Estimated by a model fitted to DFT

Task: estimate the estimated HSE06 result for vanadium at an interstitial site paired with a Ti dopant on a Hf site in ferroelectric orthorhombic HfO2 (remark: shallow levels aren't counted).
Answer: transition level above valence band (-3/-4) 5.86 eV

Task: estimate the ML-predicted HSE06 result for Ca on Al's site next to Ta on Al's site in rhombohedral perovskite LaAlO3 (remark: shallow levels aren't counted).
Answer: transition level above valence band (+1/0) 4.57 eV